Ba5SeTe4 (space group I4/mmm), neutral barium vacancy defect, Ba-rich; ML-r²SCAN; change of net moment: 0.09 μB